Compound & Symmetry & System & Theory & Remark & Result \\
\hline
HfO$_{2}$ with a CoSb overlayer, with 7 interfacial O atoms per nm² & - & - & ML-r²SCAN & a learned potential made the glass & unrelaxed work of separation 1.94 J/m2 \\
Ca31ZnO32 & Pm-3m & - & ML-HSE & - & high-frequency relative permittivity 3.30 \\
TaTiMnNiGa$_{2}$ & P2$_{1}$/m, monoclinic & (001) slab & ML-r2SCAN+rVV10 & - & surface energy σ 2.29 J/m2 \\
trigonal MgBe$_{2}$N$_{2}$(0001) on a trigonal Cs$_{2}$PtC$_{2}$(10$\bar{1}$0) substrate & - & - & ML-r2SCAN+rVV10 & this method failed a lab check & work of separation (WoS) 0.18 J/m2 \\
Cs$_{2}$RbGaBiAs & Ima2, orthorhombic & (010) slab & ML-r2SCAN+rVV10 & - & VBM depth below vacuum 1.94 eV \\
La7Al4SbTeS14 & I-4m2 & (100) surface & ML-r2SCAN+rVV10 & - & VBM depth below vacuum 4.89 eV \\
Ta$_{6}$Sn$_{3}$PbC$_{4}$O$_{22}$ & R$\bar{3}$, rhombohedral & V$_{O}^{0}$, O-rich conditions & ML-r2SCAN+rVV10 & - & energy of formation 4.92 eV \\
amorphous Ge47Sb8As10Se35 & - & - & ML-r2SCAN+rVV10 & a learned potential made the glass & formation energy per atom -0.03 eV atom⁻¹ \\
Pnma LaRhO3(001) on I-42d CuInSe2(101) & - & - & ML-r2SCAN+rVV10 with HSE06 band edges & - & valence band step from the substrate to the film -0.56 eV \\
SrAg$_{9}$Sn$_{2}$ & R$\bar{3}$m, rhombohedral & V$_{Sr}^{0}$, Sr-rich conditions & ML-r²SCAN & - & energy of formation 2.67 eV \\
β-Al2O3/β-AlIn0.5Ga0.5O3 on β-Al0.5In0.25Ga1.25O3(001) & - & - & an ML model of a dielectric-dependent hybrid with spin–orbit coupling & this method failed a lab check & conduction band step from the first layer to the second layer -1.58 eV \\
Cr2ZnSe4 & Pnma & (001) surface & ML-r²SCAN & - & surface energy σ 0.65 J/m2 \\
K$_{3}$YAs$_{2}$O$_{6}$ & P$\bar{3}$m1, trigonal & Ag$_{As}$ & ML-HSE & further charges may be stable & ε(0/+) − E$_{v}$ 0.85 eV \\
LiSr$_{2}$AlGe$_{2}$ & Ibam, orthorhombic & - & ML-r2SCAN+rVV10 & - & modulus of elasticity in shear 33.9 GPa \\
CaSb$_{2}$F$_{8}$ & C2, monoclinic & (11$\bar{1}$) slab & ML-r2SCAN+rVV10 & - & VBM depth below vacuum 7.41 eV \\
Sr$_{2}$BiV$_{3}$O$_{11}$ & P$\bar{1}$, triclinic & Pb$_{Bi}$, growth conditions giving the lowest defect formation energy & ML-r2SCAN with HSE06 band edges & further charges may be stable & midgap formation energy 0.26 eV \\
Zr$_{3}$ScRu$_{8}$N$_{7}$O$_{21}$ & P$\bar{1}$, triclinic & - & ML-r²SCAN & - & high-frequency relative permittivity 9.1 \\
hexagonal CuScO$_{2}$(11$\bar{2}$2)/cubic InAs(110) heterostructure & - & - & ML-r2SCAN+rVV10 with HSE06 band edges & - & valence band step from the substrate to the film -0.87 eV \\
NbFeTe$_{4}$O$_{15}$ & Pnma, orthorhombic & - & ML-r2SCAN+rVV10, without spin-orbit coupling, averaged at 300 K, over all directions & - & mean hole effective mass m$_{h}$* 3.8 m₀ \\
Sb$_{2}$S$_{3}$ & Pmn2$_{1}$, orthorhombic & - & ML-HSE & - & predicted E$_{g}$ 1.76 eV \\
CaMg$_{2}$P$_{2}$ & P$\bar{3}$m1, trigonal & Al$_{Mg}$ & ML-HSE & further charges may be stable & ε(0/+) − E$_{v}$ 2.07 eV \\
Sr$_{5}$Zn$_{15}$Se$_{4}$S$_{16}$ & R3m, rhombohedral & - & ML-HSE06 with spin-orbit coupling where it matters & - & average electron effective mass 0.264 m₀ \\
Gd$_{2}$Zr$_{4}$Ti$_{2}$Si$_{2}$O$_{19}$ & R$\bar{3}$m, rhombohedral & - & ML-r²SCAN & - & static dielectric constant 32.9 \\
Au2(Se2O5)(SeO3)2 & C2/c & Co on Au's site & ML-r2SCAN with HSE06 band edges & further charges may be stable & ε(0/+) − E$_{v}$ 0.76 eV \\
cubic Co$_{2}$FeAl(110)/cubic ScF$_{3}$(100) & - & - & ML-r2SCAN+rVV10 with HSE06 band edges & this method failed a lab check & Φ$_{Bn}$ 2.36 eV \\
Ca$_{2}$Al$_{4}$Si$_{5}$O$_{18}$ & Fddd, orthorhombic & - & ML-r²SCAN & - & high-frequency relative permittivity 2.61 \\
HfO$_{2}$ with a Re$_{3}$La overlayer & - & - & ML-r²SCAN & a learned potential made the glass; this method failed a lab check & effective work function 3.38 eV \\
Ca4Pt5Cu & P4/mmm & - & ML-r²SCAN & - & bulk modulus B$_{0}$ 96 GPa \\
HgCd2Se2S & Cmc21 & Sm on Cd's site & ML-HSE & further charges may be stable; 4f levels left out & ε(0/+) − E$_{v}$ 1.20 eV \\
Sr3Pt8 & Immm & (114) surface & ML-r²SCAN & - & surface energy σ 1.29 J/m2 \\
hexagonal Al$_{5}$C$_{3}$N(0001)/cubic ZnSe(100) heterostructure & - & - & ML-r2SCAN+rVV10 with HSE06 band edges & - & valence band step from the substrate to the film 0.01 eV \\
Pd$_{2}$MnSb & Fm$\bar{3}$m, cubic & - & ML-r²SCAN & - & predicted E$_{g}$ 0.00 eV \\